Estimated by a model fitted to DFT

tetragonal ZrO2, interstitial Co atom [+1] by surrogate r2SCAN => diffusion barrier 1.99 eV
4H-SiC (space group P63mc), nearest-neighbor pair of Sn at a Si site and substitutional B on the Si sublattice by ML-estimated HSE06 => charge-conserving binding energy for B_Si(-1) + Sn_Si(0) → B_Si–Sn_Si(-1) 0.14 eV
GeO2, diffusing Fe interstitials [+3], rutile by estimated HSE06 => activation energy for migration 0.76 eV
α-quartz SiO2, Ge occupying one Si site and the Si_i defect on neighbouring sites by surrogate HSE06 => equilibrium binding energy at the conduction band's bottom 1.33 eV
diamond, interstitial Cr beside substitutional Zn on the C sublattice by ML-HSE06 => association energy for Zn_C(-2) + Cr_i(+1) → Zn_C–Cr_i(-1) 3.61 eV
InGaZnO4 (space group P2/m), nearest-neighbor pair of silicon at a gallium site and substitutional phosphorus on the oxygen sublattice, an ordered alloy by surrogate HSE06 => binding energy (Fermi level at the conduction band's bottom) 0.58 eV
monoclinic HfO2 (space group P21/c), As on Hf's site next to interstitial O by surrogate HSE06 => charge-neutral pair binding energy 1.25 eV
alpha-Al2O3 (space group R-3c), Li on Al's site next to a vacancy of Al by ML-HSE06 (remark: shallow levels aren't counted) => E_C − ε(-3/-4) 5.55 eV
wurtzite ZnO, Cl-on-O substitution in the first coordination shell of As substituting for O by ML-estimated HSE06 (remark: shallow levels aren't counted) => +2/+1 level relative to the VBM 0.58 eV
HfZrO4 (space group Pc), Al_Zr-Cd_Hf complex, an ordered alloy by surrogate HSE06 (remark: shallow levels aren't counted) => (+1/0) level measured from the valence band maximum 0.7 eV
hexagonal La2O3, La-site Cd with an adjacent La vacancy [-4] by ML-predicted r2SCAN => migration barrier 1.4 eV
wurtzite AlN (space group P63mc), Be on Al's site next to Na on Al's site by estimated HSE06 => binding energy (positive if they attract) (Fermi level at mid-gap) -0.94 eV
ZB InP, Cu_In-O_P pair by estimated HSE06 => binding energy at E_F = the valence band's top 0.64 eV
c-BN, substitutional Ti on the B sublattice next to interstitial Cr by ML-predicted HSE06 => binding energy associated with Ti_B(-1) + Cr_i(0) → Ti_B–Cr_i(-1) 2.19 eV
wurtzite GaN, complex of substitutional S on the N sublattice and Ta at a Ga site by surrogate HSE06 => binding energy (positive if they attract) (S_N(+1) + Ta_Ga(+1) → S_N–Ta_Ga(+2)) -0.5 eV
silicon, substitutional Zn on the Si sublattice beside Sb substituting for Si by estimated HSE06 (remark: shallow levels aren't counted) => location of ε(0/-1) above the valence band edge 0.29 eV
zinc-blende SiGe (space group F-43m), nearest-neighbour pair of the K_Ge substitutional defect and P substituting for Ge, an ordered alloy by ML-predicted HSE06 => pair binding energy (K_Ge(-1) + P_Ge(+1) → K_Ge–P_Ge(0)) 0.94 eV
orthorhombic disilicon dinitride oxide (space group Cmc2_1), interstitial vanadium diffusion, charge state 0 by estimated DFT (r2SCAN) => migration barrier 0.65 eV
Ga2O3, vacancy-mediated La_Ga (V_Ga partner) with charge -3, β-phase by estimated r2SCAN => migration energy 2.39 eV
zinc-blende GaP, Ag on Ga's site next to interstitial Cu by ML-predicted HSE06 (remark: shallow levels aren't counted) => 0/-1 ionization level above the VBM 0.47 eV
bixbyite In2O3, Mo substituting for In paired with the Nb_In substitutional defect at nearest-neighbour distance by ML-predicted HSE06 => pair binding energy for a Fermi level at mid-gap -1.52 eV
rhombohedral lanthanum aluminate, C dopant on an O site complexed with the vanadium interstitial by ML-estimated hybrid DFT (HSE06) (remark: shallow levels aren't counted) => transition level above valence band (+2/+1) 2.67 eV
C-type Y2O3, Mg at a site normally held by Y next to substitutional Ag on the Y site by surrogate HSE06 => binding energy (positive if they attract) (Ag_Y(-1) + Mg_Y(-1) → Ag_Y–Mg_Y(-2)) 0.1 eV
2H-MoS2 (space group P63/mmc), nearest-neighbour configuration of one N atom in an interstitial position and Sc occupying one Mo site by ML-estimated HSE06 => binding energy (positive if they attract) (between neutral defects) 1.72 eV